Estimates for ideal, clean interfaces

Pm-3m NdHg(100) on I4/mcm Nb5Si3(110) by ML-estimated r²SCAN+rVV10 => W_sep 2.89 J m⁻²